At the ML-r2SCAN+rVV10 with HSE06 band edges level, the NaI(100)/AlF3(10-14) interface shows a VBO (NaI relative to AlF3) of 5.8 eV.
According to ML-r2SCAN+rVV10 with HSE06 band edges, the Cs2SnCl6(110)/WSe2(0001) interface has a VBO (Cs2SnCl6 relative to WSe2) of -3.2 eV.
At the ML-r2SCAN+rVV10 with HSE06 band edges level, the NaF(100)/Al2TiO5(010) interface shows a VBO (NaF relative to Al2TiO5) of -1.5 eV.
According to ML-r2SCAN+rVV10 with HSE06 band edges, the ZrGeTe4(010)/RbSmO2(10-14) interface (remark: 4f levels left out) has a VBO (ZrGeTe4 relative to RbSmO2) of 1.1 eV.
At the ML-r2SCAN+rVV10 with HSE06 band edges level, the ZnTe(100)/ZrSe2(0001) interface shows a VBO (ZnTe relative to ZrSe2) of 0.8 eV.
At the ML-r2SCAN+rVV10 with HSE06 band edges level, the ScN(100)/Tm2O2S(01-11) interface (remark: 4f levels left out) shows a VBO (ScN relative to Tm2O2S) of 1.4 eV.
At the ML-r2SCAN+rVV10 with HSE06 band edges level, the ZrSe3(001)/CaSnF6(11-20) interface, fit 2 shows a VBO (ZrSe3 relative to CaSnF6) of 5.7 eV.
At the ML-r2SCAN+rVV10 with HSE06 band edges level, Pmn21 Ag3AsS4(110) on Fm-3m ZrO2(110), fit 2 shows a VBO (Ag3AsS4 relative to ZrO2) of 1.5 eV.
At the ML-r2SCAN+rVV10 with HSE06 band edges level, the MgI2(0001)/YPO4(100) interface shows a VBO (MgI2 relative to YPO4) of 2.0 eV.
According to ML-r2SCAN+rVV10 with HSE06 band edges, P3121 AlPO4(0001) on I-42d CuGaSe2(101) has a VBO (AlPO4 relative to CuGaSe2) of -3.6 eV.
According to ML-r2SCAN+rVV10 with HSE06 band edges, Cmc21 SrBi2Ta2O9(100) on R3m CsGeI3(11-20) has a VBO (SrBi2Ta2O9 relative to CsGeI3) of -3.1 eV.
According to ML-r2SCAN+rVV10 with HSE06 band edges, the AgIn5Se8(001)/CaH2(100) interface has a VBO (AgIn5Se8 relative to CaH2) of 0.2 eV.
At the ML-r2SCAN+rVV10 with HSE06 band edges level, the MgWO4(010)/ScAlN2(010) [wurtzite (10-10)] interface, fit 2 shows a VBO (MgWO4 relative to ScAlN2) of -3.0 eV.
At the ML-r2SCAN+rVV10 with HSE06 band edges level, P2/c NiWO4(120) on Cc BiScO3(010) shows a VBO (NiWO4 relative to BiScO3) of -0.2 eV.
According to ML-r2SCAN+rVV10 with HSE06 band edges, the HfO2(001) (Pbca)/MoSe2(0001) interface, fit 2 has a VBO (HfO2 relative to MoSe2) of -3.4 eV.
At the ML-r2SCAN+rVV10 with HSE06 band edges level, the ZnSb(100)/GdAlO3(001) interface (remark: 4f levels left out) shows a VBO (ZnSb relative to GdAlO3) of 3.6 eV.
According to ML-r2SCAN+rVV10 with HSE06 band edges, the CdTe(110)/BaSnF6(01-12) interface has a VBO (CdTe relative to BaSnF6) of 5.4 eV.
At the ML-r2SCAN+rVV10 with HSE06 band edges level, the Y2GeO5(10-1)/Ag3SbS4(100) (Pmn2_1) interface shows a VBO (Y2GeO5 relative to Ag3SbS4) of -2.0 eV.
According to ML-r2SCAN+rVV10 with HSE06 band edges, R-3m RbHoS2(11-20) on Fm-3m LiCl(100) (remark: 4f levels left out) has a VBO (RbHoS2 relative to LiCl) of 2.4 eV.
At the ML-r2SCAN+rVV10 with HSE06 band edges level, the Cu2CdSiS4(010)/InP(111)A interface, fit 2 shows a VBO (Cu2CdSiS4 relative to InP) of -0.7 eV.
At the ML-r2SCAN+rVV10 with HSE06 band edges level, the ScCl3(0001)/CuGaS2(103) interface shows a VBO (ScCl3 relative to CuGaS2) of -2.8 eV.
According to ML-r2SCAN+rVV10 with HSE06 band edges, the SrMg2Sb2(0001)/AlNbO4(001) interface has a VBO (SrMg2Sb2 relative to AlNbO4) of 4.7 eV.
According to ML-r2SCAN+rVV10 with HSE06 band edges, the InGaP2(001) [zincblende (100)]/TiO2(101) (P4_2/mnm) interface has a VBO (InGaP2 relative to TiO2) of 2.5 eV.
At the ML-r2SCAN+rVV10 with HSE06 band edges level, R-3m RbErS2(0001) on P42/mnm GeO2(110) (remark: 4f levels left out) shows a VBO (RbErS2 relative to GeO2) of 3.5 eV.
At the ML-r2SCAN+rVV10 with HSE06 band edges level, the tetragonal BaTiO3(110)/MgGeAs2(100) interface shows a VBO (BaTiO3 relative to MgGeAs2) of -3.1 eV.
According to ML-r2SCAN+rVV10 with HSE06 band edges, the BaO(100)/Ge(111) interface has a VBO (BaO relative to Ge) of -2.3 eV.
According to ML-r2SCAN+rVV10 with HSE06 band edges, the BaHBr(001)/AgLaOS(001) interface has a VBO (BaHBr relative to AgLaOS) of -1.7 eV.
According to ML-r2SCAN+rVV10 with HSE06 band edges, the Cu2O(110)/Li2Se(110) interface has a VBO (Cu2O relative to Li2Se) of 0.8 eV.
According to ML-r2SCAN+rVV10 with HSE06 band edges, the SrV2O6(001)/CrSi2(10-10) interface has a VBO (SrV2O6 relative to CrSi2) of -3.4 eV.
At the ML-r2SCAN+rVV10 with HSE06 band edges level, the LaP(100)/InP(110) interface shows a VBO (LaP relative to InP) of 0.6 eV.
At the ML-r2SCAN+rVV10 with HSE06 band edges level, the NaCl(100)/LiI(110) interface shows a VBO (NaCl relative to LiI) of -2.3 eV.
According to ML-r2SCAN+rVV10 with HSE06 band edges, the NaMgF3(010)/TiO2(101) (P4_2/mnm) interface has a VBO (NaMgF3 relative to TiO2) of -3.2 eV.